amorphous In51Ge31Si18 oxide
functional: ML-r2SCAN+rVV10
remark: a learned potential made the glass
Young's modulus: 87 GPa

amorphous Si62Y22Co16 oxynitride with 46% N
functional: ML-r2SCAN+rVV10
remark: a learned potential made the glass
Young's modulus: 134 GPa

a-Al₀.₃₂Si₀.₂₄P₀.₂₄Ga₀.₂O₁.₈₆
functional: ML-r2SCAN+rVV10
remark: a learned potential made the glass
Young's modulus: 73 GPa

a-Ti₀.₅Nb₀.₃₈Mg₀.₁₂O₂.₀₇
functional: ML-r2SCAN+rVV10
remark: a learned potential made the glass
Young's modulus: 100 GPa

a-Sb₀.₄₆Te₀.₂₈As₀.₂₆
functional: ML-r2SCAN+rVV10
remark: a learned potential made the glass
Young's modulus: 26.8 GPa

amorphous silicon aluminum oxynitride (Al/(Si+Al) = 0.4, N/(N+O) = 0.83)
functional: ML-r2SCAN+rVV10
remark: a learned potential made the glass
Young's modulus: 229 GPa

amorphous Al46Te32Zr22 oxynitride with 38% N
functional: ML-r2SCAN+rVV10
remark: a learned potential made the glass
Young's modulus: 114 GPa

Fe₀.₇₂P₀.₁₈Nb₀.₁ amorphous alloy
functional: ML-r2SCAN meta-GGA
remark: a learned potential made the glass; the modulus is about 15% above a fully relaxed glass's
Young's modulus: 148 GPa